Output of a DFT surrogate for known or invented materials

We ran ML-r2SCAN+rVV10 on Br4 Cl1 Nb1 [P-1, no. 2] and found that its bulk modulus is 12 GPa. We ran ML-r2SCAN meta-GGA on the interface between Ba3Hf and a-SiO2 (remark: a learned potential made the glass) and found that its unrelaxed work of separation is 3.0 J/m². We ran ML-r2SCAN meta-GGA on Mo3Ba8 [C2/m] (remark: without LO-TO splitting) and found that its highest zone-center phonon frequency is 218 cm-1. We ran ML-r2SCAN meta-GGA on Os1 Ru2 Sb3 Sc6 Si3 [Pm, no. 6] and found that its plasma frequency is 2.3 eV. We ran ML-r2SCAN meta-GGA on Te as a dilute alloying solute in W [Pm-3n, no. 223] and found that its heat of solution from its element is 3.0 eV. We ran ML-r2SCAN+rVV10 on single-layer h-BN contacted by Ta(110) and found that its unrelaxed work of separation is 0.3 J/m². We ran ML-HSE06 hybrid DFT on Hf1 O8 Sr4 Ti1 [Cmmm, no. 65] and found that its predicted band gap is 4.2 eV. We ran ML-r2SCAN with HSE06 band edges on Au2Ga on β-Ga2O3(010) (remark: this method failed a lab check) and found that its electron barrier is 0.7 eV. We ran ML-r2SCAN meta-GGA on ZrGe2 on an AlN(000-1) substrate and found that its interface energy is 1.8 J/m². When the a-Nb0.6Si0.4S2.3/GaN interface is calculated with ML-r2SCAN with hybrid band edges (remark: a learned potential made the glass; this method failed a lab check), the electron barrier is 1.1 eV. When a GaAs0.125P0.5Sb0.375/InxAl1−xP (x = 0.5625) heterostructure, coherently strained to (001)-oriented InP is calculated with ML-HSE06 + spin-orbit coupling (remark: this method failed a lab check), the electron barrier from the first layer into the second is 0.1 eV. When Ge2 Mg1 P4 Sr1 [I-4, no. 82] is calculated with ML-DD-RSH-CAM, the predicted band gap is 1.7 eV.